Surrogate-model predictions

When NiSi$_2$(110)/CuGaS$_2$(101) is calculated with surrogate r2SCAN+rVV10 (remark: this method failed a lab check: work of separation), the ideal work of separation (W$_{sep}$) is 1.08 J m-2.
When Ga$_4$GeO$_8$(001)/Cu$_2$CdSnTe$_4$(103) is calculated with surrogate r2SCAN+rVV10, the ideal work of separation (W$_{sep}$) is 0.58 J m-2.
We ran surrogate r2SCAN+rVV10 on WN(10$\bar{1}$2)/NdZn(100) and found that its ideal work of separation (W$_{sep}$) is 3.76 J m-2.
We ran surrogate r2SCAN+rVV10 on BAsO$_4$(100)/SiC$_2$N$_4$(100) and found that its ideal work of separation (W$_{sep}$) is 1.28 J m-2.
When Ir$_3$Si(001)/MgIn$_2$S$_4$(100) is calculated with surrogate r2SCAN+rVV10 (remark: this method failed a lab check: work of separation), the ideal work of separation (W$_{sep}$) is 2.43 J m-2.
We ran surrogate r2SCAN+rVV10 on K$_2$Se(110)/wurtzite CuI(11$\bar{2}$0) and found that its ideal work of separation (W$_{sep}$) is 0.4 J m-2.
When TiRe(110)/MgF$_2$(110) is calculated with surrogate r2SCAN+rVV10 (remark: this method failed a lab check: work of separation), the ideal work of separation (W$_{sep}$) is 0.8 J m-2.
When ScAlN$_2$(010) [wurtzite (10-10)]/NdBO$_3$(101) is calculated with surrogate r2SCAN+rVV10, the ideal work of separation (W$_{sep}$) is 1.72 J m-2.
When Ti$_3$InN(100)/BaHI(001) is calculated with surrogate r2SCAN+rVV10 (remark: this method failed a lab check: work of separation), the ideal work of separation (W$_{sep}$) is 0.43 J m-2.
We ran surrogate r2SCAN+rVV10 on V$_8$N(100)/Co$_2$AlSi$_2$(11$\bar{2}$0) and found that its ideal work of separation (W$_{sep}$) is 4.58 J m-2.
We ran surrogate r2SCAN+rVV10 on Pm-3m HoMg(100) on I4/mcm CoSn2(110) and found that its ideal work of separation (W$_{sep}$) is 2.91 J m-2.
We ran surrogate r2SCAN+rVV10 on Cr$_3$C$_2$(001)/HfSi(110) and found that its ideal work of separation (W$_{sep}$) is 3.58 J m-2.
When V$_8$N(100)/Y$_2$BiO$_2$(103) is calculated with surrogate r2SCAN+rVV10, the ideal work of separation (W$_{sep}$) is 2.61 J m-2.
We ran surrogate r2SCAN+rVV10 on BaSrTi$_2$O$_6$(100) [perovskite (110)]/Cu$_3$NbS$_4$(110) and found that its ideal work of separation (W$_{sep}$) is 1.19 J m-2.
When hexagonal NbN(10$\bar{1}$1)/CaI$_2$(0001) is calculated with surrogate r2SCAN+rVV10 (remark: this method failed a lab check: work of separation), the ideal work of separation (W$_{sep}$) is 0.59 J m-2.
When Pt$_3$Si(10$\bar{1}$)/Mo(100) is calculated with surrogate r2SCAN+rVV10, the ideal work of separation (W$_{sep}$) is 4.78 J m-2.
We ran surrogate r2SCAN+rVV10 on YScO$_3$(100)/P(010) and found that its ideal work of separation (W$_{sep}$) is 0.46 J m-2.
We ran surrogate r2SCAN+rVV10 on CoPt(100)/HfB$_{12}$(110) and found that its ideal work of separation (W$_{sep}$) is 4.88 J m-2.
We ran surrogate r2SCAN+rVV10 on Cmc21 Si2N2O(010) on I4/mmm Li2CN2(101) and found that its ideal work of separation (W$_{sep}$) is 1.66 J m-2.
When Pd(110)/Nb$_3$B$_2$(100) is calculated with surrogate r2SCAN+rVV10, the ideal work of separation (W$_{sep}$) is 5.55 J m-2.
When MgGeN$_2$(010)/Cu$_2$ZnSnS$_4$(001) is calculated with surrogate r2SCAN+rVV10, the ideal work of separation (W$_{sep}$) is 1.36 J m-2.
When Pm-3n Nb3Sn(110) on Fm-3m LaMg3(110) is calculated with surrogate r2SCAN+rVV10, the ideal work of separation (W$_{sep}$) is 2.83 J m-2.
When I4/mcm RbN3(001) on Fm-3m NaBr(100) is calculated with surrogate r2SCAN+rVV10, the ideal work of separation (W$_{sep}$) is 0.16 J m-2.
When the interface between Ba(110) and RhSi(001) is calculated with surrogate r2SCAN+rVV10 (remark: this method has passed no lab check, and failed one on pairs that react), the separation work is 2.18 J m-2.